Estimates, from a fitted model

Room-temperature ML-estimated shear modulus of Y3TlB: 40.9 GPa
Room-temperature ML-estimated shear modulus of Ni0.7Cu0.3: 71 GPa
Room-temperature ML-estimated shear modulus of magnesium fluosilicate (MgSiF6): 44.1 GPa
Room-temperature ML-estimated shear modulus of Er1.9La0.1B2Cl2O5: 28.0 GPa